Estimates, from a fitted model

# ML-estimated melting temperature [K]; ML-estimated Young's modulus E [GPa]
EuAl3: 1407, 102
Mg2Zn12Ga3Rh3: 1046, 130
Ta3Cl7: 977, 47.0
YbAl: 1253, 79
Li3Fe2: 791, 44.8
Si8Ru11: 1931, 265
Na8TiSe6: 1023, 33.4
BrNO: 263, 14.1
Pr5Tl2: 1286, 51
CsBi2Cl7 (P-1, no. 2): 680, 20.6
CeCo4O: 1622, 153
LuO2: 2381, 210
NaSb2: 727, 27.8
Y4C5: 2116, 160
RbCoBr3: 777, 19.5
K3Sb2I9: 772, 15.8